README: all listed values are machine-learned estimates of what the stated method would give and should not be cited as calculations or measurements. Some random noise has been added.

The pairing energy for neutral defects (positive means attraction) obtained with ML-HSE06 for Ta in an interstitial position adjacent to N in an interstitial position in wurtzite BeO (#186) is 6.9 eV.
Note that the ML-HSE06 complex binding energy for neutral defects (energy cost of separating the pair) for Cl on Te's site next to interstitial B in zinc-blende CdTe (F-43m) is 1.05 eV.
We report the ML-HSE06 pair stabilization energy (energy saved by combining two neutral defects into a neutral complex) for the 1NN complex of the Si_W substitutional defect with N occupying one Se site in ML tungsten diselenide as about 0.2 eV.
The entry for a Na_{Si}-V_{Si} pair in hafnon (HfSiO4) records the ML-HSE06 binding energy Eb (neutral pair from neutral constituents, energy released on pairing) as 1.6 eV.
In the case of Ga-site Au adjacent to a vacancy on the Ga sublattice in alpha-GaN, the binding energy E<sub>b</sub> (positive means attraction) for neutral defects from ML-HSE06 is 1.2 eV.
For the C(i)–Ag(i) center in monoclinic gallium(III) oxide, ML-HSE06 gives the pair binding energy for neutral pair from neutral constituents (energy cost of separating the pair) as 1.3 eV.
For a system consisting of the complex formed by a P substitutional on Sn and a W interstitial in rutile SnO2 (P42/mnm, No. 136), the ML-HSE06 binding energy (positive means attraction) for neutral pair from neutral constituents is about 2.4 eV.
